Estimated by a model fitted to DFT

ML-estimated r2SCAN predicts that interstitial Br diffusion in LaAlO3 (space group R-3c) (rhombohedral, charge -1) has a rate-limiting migration barrier of 1.21 eV. estimated HSE06 predicts that a single Li atom replacing C and one C atom in place of a host Si atom side by side in 4H-SiC (space group P63mc) has a charge-neutral pair binding energy of 2.41 eV.